# Approximate values from a learned model (not first-principles results)

ML-r2SCAN+rVV10 with HSE06 band edges gives the Pb(100)/monolayer Sb2Te3 contact (remark: this method failed a lab check) an n-type barrier height of -0.2 eV.
ML-r2SCAN+rVV10 with HSE06 band edges predicts that the Al(110)/monolayer PdSe2 contact (remark: this method failed a lab check) has an n-type barrier height of 0.9 eV.
ML-r2SCAN+rVV10 with HSE06 band edges predicts that the NiAl(110)/monolayer GeS contact (remark: this method failed a lab check) has an n-type barrier height of 1.1 eV.
ML-r2SCAN+rVV10 with HSE06 band edges predicts that the ZrN(100)/monolayer Sb2Te3 contact (remark: this method failed a lab check) has an n-type barrier height of -0.4 eV.
ML-r2SCAN+rVV10 with HSE06 band edges gives the Pd(111)/monolayer GeS contact (remark: this method failed a lab check) an n-type barrier height of 1.1 eV.
ML-r2SCAN+rVV10 with HSE06 band edges predicts that the Pd(110)/monolayer MoTe2 contact (remark: this method failed a lab check) has an n-type barrier height of 0.9 eV.
ML-r2SCAN+rVV10 with HSE06 band edges predicts that the Cu3Au(111)/monolayer WSSe (S side down) contact (remark: this method failed a lab check) has an n-type barrier height of 0.5 eV.
ML-r2SCAN+rVV10 with HSE06 band edges gives the Ta(110)/monolayer SnS2 contact (remark: this method failed a lab check) an n-type barrier height of 1.1 eV.
ML-r2SCAN+rVV10 with HSE06 band edges gives the ZrSiSe/monolayer phosphorene contact (remark: this method failed a lab check) an n-type barrier height of 0.9 eV.
ML-r2SCAN+rVV10 with HSE06 band edges gives monolayer PbI2 on PtTe2 (remark: this method failed a lab check) an n-type barrier height of 0.1 eV.
ML-r2SCAN+rVV10 with HSE06 band edges gives the TaC(100)/monolayer PbI2 contact (remark: this method failed a lab check) an n-type barrier height of -0.5 eV.
ML-r2SCAN+rVV10 with HSE06 band edges predicts that the AuAl2(111)/monolayer antimonene contact (remark: this method failed a lab check) has an n-type barrier height of 0.7 eV.